ML-r2SCAN meta-GGA gives GeFe2 (space group P63/mmc) a bare conduction-electron plasma energy Ep of 4.46 eV.
ML-r2SCAN meta-GGA predicts that cubic Rb2RhZrO6 (space group #225) has a bare conduction-electron plasma energy Ep of 1.57 eV.
ML-r2SCAN meta-GGA predicts that monoclinic BaIn2Sn2 (space group #12) has a bare conduction-electron plasma energy Ep of 3.43 eV.
ML-r2SCAN meta-GGA predicts that rhombohedral Ce6CoRh2Cu (space group #146) has a bare conduction-electron plasma energy Ep of 1.66 eV.